Calculated results with some random noise added

Q: What does approximate HSE06 give for Fe at a site normally held by Ga directly beside a single N interstitial in wurtzite GaN (space group P63mc)?
A: The binding energy when E_F lies at the valence band's top is 0.42 eV.

Task: estimate the approximate HSE06 result for substitutional carbon on the oxygen sublattice next to substitutional lanthanum on the zirconium sublattice in monoclinic ZrO2 (space group P21/c).
Answer: binding energy (positive if they attract) (C_O(+1) + La_Zr(-1) → C_O–La_Zr(0)) 1.1 eV

Task: estimate the approximate HSE06 result for a Sc substitutional on Si paired with a vanadium substitutional on Si in 4H-SiC.
Answer: binding energy (positive if they attract) (Fermi level at mid-gap) -0.03 eV

Q: What does approximate HSE06 give for a V_B vacancy paired with a hydrogen atom at an interstitial site in cubic BAs (space group F-43m)?
A: The equilibrium binding energy at mid-gap is 2.6 eV.

Q: What does approximate HSE06 give for a single F interstitial with the H interstitial as its nearest neighbour in zinc-blende SiGe (an ordered alloy) (remark: F_i can rearrange into a lower defect)?
A: The binding energy in the neutral charge state is 1.98 eV.

Q: What does approximate HSE06 give for a single Sn atom replacing Ga adjacent to Ga substituting for As in cubic GaAs (remark: Ga_As–Sn_Ga(-1) can rearrange into a lower defect)?
A: The association energy for Ga_As(-2) + Sn_Ga(+1) → Ga_As–Sn_Ga(-1) is 1.05 eV.

Task: estimate the approximate HSE06 result for Al replacing a Ti atom paired with Na at a Sr site in tetragonal SrTiO3 (space group I4/mcm) (remark: sensitive to the host's soft mode; the perfect host can distort, which the reference lacks; the host may rearrange around Al_Ti–Na_Sr(0)).
Answer: binding energy (attraction positive) for Al_Ti(+1) + Na_Sr(-1) → Al_Ti–Na_Sr(0) 0.47 eV

Q: What does approximate HSE06 give for Sc on Hf's site next to Ti on Hf's site in polar orthorhombic HfO2?
A: The association energy for Sc_Hf(-1) + Ti_Hf(-2) → Sc_Hf–Ti_Hf(-3) is -0.19 eV.

Task: estimate the approximate HSE06 result for a nitrogen vacancy beside zinc on the aluminum site in w-AlN.
Answer: binding energy at E_F = the valence band's top 1.35 eV

Q: What does approximate HSE06 give for Sr on Hf's site next to Y on Zr's site in Hf0.5Zr0.5O2 in hafnia's polar orthorhombic form, with Hf and Zr in alternate (001) planes (remark: the host may rearrange around Sr_Hf–Y_Zr(+1); the host may rearrange around Sr_Hf(+2))?
A: The binding energy (positive if they attract) (Sr_Hf(+2) + Y_Zr(-1) → Sr_Hf–Y_Zr(+1)) is 0.43 eV.

Task: estimate the approximate HSE06 result for Y replacing an Al atom paired with Zr at an Al site in corundum (Al2O3) (remark: some electrons of Y_Al–Zr_Al(-2) may be the host's own).
Answer: binding energy (positive if they attract) (Y_Al(0) + Zr_Al(-1) + e⁻ → Y_Al–Zr_Al(-2)) 0.83 eV

Task: estimate the approximate HSE06 result for a nearest-neighbor pair of Y at a Ca site and substitutional La on the Ca sublattice in cubic CaF2.
Answer: pair binding energy (La_Ca(0) + Y_Ca(+1) → La_Ca–Y_Ca(+1)) 0.58 eV